Values estimated by a neural network for materials that may not exist (not simulated directly):

## Os(0001) on PtSi(011) (MnP structure)
ML-r2SCAN+rVV10 results
interfacial distance: 1.94 Å

## Ag(001) on Nb₂C(011̄1) (anti-CdI2 structure)
ML-r2SCAN+rVV10 results
interfacial distance: 2.21 Å

## Pb(111) on In₂O₃(011̄2) (corundum structure)
ML-r2SCAN+rVV10 results
interfacial distance: 2.30 Å

## K(110) on BeAl₂O₄(101) (olivine structure)
ML-r2SCAN+rVV10 results
interfacial distance: 1.45 Å

## Pd(111) on WB(110) (α-MoB structure)
ML-r2SCAN+rVV10 results
interfacial distance: 1.71 Å

## Ta(110) on CaO(001) (rock salt structure)
ML-r2SCAN+rVV10 results
interfacial distance: 2.50 Å

## V(110) on SiO2(001) (α-cristobalite structure)
ML-r2SCAN+rVV10 results
interfacial distance: 1.28 Å

## Al₃Sc(111) on WSi₂(001) (molybdenum disilicide structure)
ML-r2SCAN+rVV10 results
interfacial distance: 2.09 Å

## Pt(001) on BaO-ended BaTiO₃(001) (cubic perovskite structure)
ML-r2SCAN+rVV10 results
interfacial distance: 2.89 Å

## Ca(001) on HfN(110) (rock salt structure)
ML-r2SCAN+rVV10 results
interfacial distance: 1.98 Å

## Ni(001) on HfGeO₄(001) (scheelite structure)
ML-r2SCAN+rVV10 results
interfacial distance: 1.55 Å

## Mo(110) on SrO(110) (rock salt structure)
ML-r2SCAN+rVV10 results
interfacial distance: 2.26 Å

## Na(110) on N-ended Ti₃AlN(001) (antiperovskite structure)
ML-r2SCAN+rVV10 results
interfacial distance: 2.60 Å

## Fe(110) on YB₆(111) (calcium hexaboride structure)
ML-r2SCAN+rVV10 results
interfacial distance: 1.60 Å

## TiAl(101) on NaTaO₃(010) (orthorhombic perovskite structure)
ML-r2SCAN+rVV10 results
interfacial distance: 1.82 Å

## Tl(0001) on BaSO₄(001) (baryte structure)
ML-r2SCAN+rVV10 results
interfacial distance: 2.62 Å